Estimates from a network trained on simulations for materials that may not exist.

ML-DFT (r2SCAN) run on Pt7InSb2 (platinum indium antimonide) (No. 139) finished: root mean square (RMS) electron velocity on the Fermi surface = 6.9 ×10⁵ m/s